Estimated by a model fitted to DFT

Calculations on a complex of Sn in place of one Ga atom and Ta substituting for Ga in crystalline InGaZnO4, with Ga and Zn ordered in rows with estimated HSE06 yield a defect-pair binding energy for Sn_Ga(+1) + Ta_Ga(+2) + 2 e⁻ → Sn_Ga–Ta_Ga(+1) of -0.5 eV.
With ML-estimated HSE06, we obtain for an extra, interstitial Fe atom beside Cl on the Ge site in alpha-Ge a binding energy of the pair in charge state 0 of 1.1 eV.
Calculations on niobium at a zirconium site next to substitutional phosphorus on the zirconium sublattice in monoclinic ZrO2 (P21/c) with estimated HSE06 yield a binding energy of the pair in charge state +2 of 0.24 eV.
Calculations on a single N interstitial as a nearest neighbour of substitutional Ge on the Mg site in MgO (Fm-3m) with ML-estimated HSE06 yield a neutral complex dissociation energy of 2.43 eV.
With ML-HSE06, we obtain for a complex of a Mn_Hf substitution and Ti substituting for Hf in monoclinic HfO2 a binding energy (positive if they attract) (Mn_Hf(0) + Ti_Hf(0) → Mn_Hf–Ti_Hf(0)) of 0.12 eV.
Calculations on O in place of one P atom beside Mg substituting for Ga in zinc-blende GaP with ML-predicted HSE06 yield a binding energy evaluated at the conduction band's bottom of 0.51 eV.
With ML-estimated HSE06, we obtain for the As_Si-Fe_i pair in silicon a binding energy (positive if they attract) (Fermi level at the valence band's top) of -0.45 eV.
With estimated HSE06, we obtain for a complex of a tantalum atom occupying a silicon site and an O_i interstitial in Si2N2O (Cmc21) a binding energy associated with Ta_Si(+1) + O_i(-1) → Ta_Si–O_i(0) of 1.87 eV.
With ML-predicted HSE06, we obtain for the Zn_Si substitutional defect next to interstitial Na in α-quartz SiO2 (P3221) an energy released by the reaction Zn_Si(-1) + Na_i(+1) → Zn_Si–Na_i(0) of 1.64 eV.
With ML-predicted HSE06, we obtain for a nearest-neighbor pair of C in place of one P atom and an As_In substitution in zinc-blende InP (F-43m) a neutral binding energy of 1.49 eV.
Calculations on a Be_Ge substitution next to a V_O vacancy in rutile GeO2 with ML-estimated HSE06 yield a binding energy associated with Be_Ge(-2) + v_O(0) → Be_Ge–v_O(-2) of 0.78 eV.
With ML-predicted HSE06, we obtain for one Zr atom in place of a host Al atom as a nearest neighbour of the Ni-on-Al substitution in zinc-blende AlAs (F-43m) a binding energy (positive if they attract) (between neutral defects) of 1.6 eV.
With ML-HSE06, we obtain for substitutional B on the Sn sublattice next to Si replacing a Sn atom in tetragonal rutile SnO2 an energy lowering upon pairing, B_Sn(0) + Si_Sn(0) → B_Sn–Si_Sn(0) of 0.7 eV.
With surrogate HSE06, we obtain for iron in place of one gallium atom next to substitutional titanium on the gallium sublattice in hexagonal GaN a binding energy for E_F pinned at the conduction band's bottom of 0.38 eV.
Calculations on a complex of F substituting for O and Ti at an Y site in cubic Y2O3 with ML-estimated HSE06 yield an association energy for F_O(+1) + Ti_Y(-1) → F_O–Ti_Y(0) of 0.7 eV.
With ML-predicted HSE06, we obtain for the Ca_Si-Sn_Si pair in β-Si3N4 a binding energy of the neutral pair of 0.37 eV.
With ML-estimated HSE06, we obtain for the first-neighbour pair formed by the Pd-on-Ge substitution and an interstitial Ge atom in zinc-blende SiGe (an ordered alloy) a binding energy with the Fermi level at the conduction band's bottom of 1.17 eV.
With ML-HSE06, we obtain for the As-on-Si substitution with Be substituting for C as its nearest neighbour in 4H-SiC a charge-conserving binding energy for As_Si(+1) + Be_C(-2) → As_Si–Be_C(-1) of 1.91 eV.
With estimated HSE06, we obtain for one Co atom in an interstitial position immediately neighbouring Zn on the Si sublattice in zircon-type HfSiO4 a pair binding energy for a Fermi level at the valence band's top of 0.5 eV.
With ML-predicted HSE06, we obtain for the nearest-neighbour configuration of the F interstitial and substitutional S on the O site in cuprite Cu2O a fixed-charge binding energy for S_O(0) + F_i(0) → S_O–F_i(0) of 0.78 eV.
Calculations on the Li_i defect directly beside substitutional Zr on the Sn site in litharge-type SnO with surrogate HSE06 yield a binding energy (positive if they attract) (Zr_Sn(0) + Li_i(+1) → Zr_Sn–Li_i(+1)) of 0.05 eV.
Calculations on a Na_Ga substitution paired with a Si atom occupying a Ga site in beta-Ga2O3 (C2/m) with ML-estimated HSE06 yield a binding energy of the 0 complex of 0.74 eV.
With ML-estimated HSE06, we obtain for the N_O-Zr_Hf pair in HfZrO4 (Pc) (an ordered alloy) an energy gain upon N_O(+5) + Zr_Hf(0) → N_O–Zr_Hf(+5) of 0.17 eV.
With ML-predicted HSE06, we obtain for a complex of an O_S substitution and a Te atom occupying a S site in 2H-MoS2 (P63/mmc) an association energy for O_S(0) + Te_S(0) → O_S–Te_S(0) of 0.15 eV.